Formula & Space group & Theory & Energy at which direct absorption first reaches 1 per micrometre [eV] \\
\hline
MgSc2Fe3O10 & P-1 & ML-r2SCAN shifted to the HSE06 gap & 2.07 \\
Rb₅Na₅NbVO₈F₄ & P1̄ & ML-r2SCAN shifted to the HSE06 gap & 5.06 \\
NiTi4O4(PO4)4 & P21/c & ML-r2SCAN+U shifted to the HSE06 gap & 3.02 \\
K₃Bi₂ScS₆ & C2/m & ML-r2SCAN shifted to the HSE06 gap+SOC & 2.35 \\
K2Na3GeP3 & Pnma & ML-r2SCAN+rVV10 shifted to the HSE06 gap & 1.73 \\
Rb₂Dy₁₂Ge₅H₆PtS₃₄ & P3̄ & ML-r2SCAN+rVV10 shifted to the HSE06 gap & 2.81 \\
PbGaF₇ & P2₁ & ML-r2SCAN+rVV10 shifted to the HSE06 gap & 4.27 \\
Cs₃RbLi₂Fe₆F₂₄ & C2 & ML-r2SCAN+U shifted to the HSE06 gap & 5.01 \\
CH8N3O4PSe & C2/c & ML-r2SCAN+rVV10 shifted to the HSE06 gap & 4.84 \\
Li10O3Br4 & I4/mmm & ML-r2SCAN shifted to the HSE06 gap & 5.91 \\
RbGaSe₃ & P2₁/c & ML-r2SCAN+rVV10 shifted to the HSE06 gap & 2.85 \\
Tl₂BaBe₂F₈ & C2 & ML-r2SCAN shifted to the HSE06 gap+SOC & 5.69 \\
Nd₂(WO₄)₃ & C2/c & ML-r2SCAN shifted to the HSE06 gap & 5.57 \\
LiAg₃TiS₄ & P4̄3m & ML-r2SCAN+rVV10 shifted to the HSE06 gap & 3.03 \\
Rb₂TlP & Ibca & ML-r2SCAN+rVV10 shifted to the HSE06 gap & 0.97 \\
LiCa₄Br₇ & P1 & ML-r2SCAN shifted to the HSE06 gap & 3.17 \\